Machine-learning estimates for known or invented materials:

Calculations on Mg₃AlSb₃ (001) (No. 62) with ML-DFT (r2SCAN) yield a surface energy σ of 0.41 J/m2.
With ML-DFT (r2SCAN), we obtain for the (011) surface of LiPtTe2 (C2/c) a surface energy σ of 0.31 J/m2.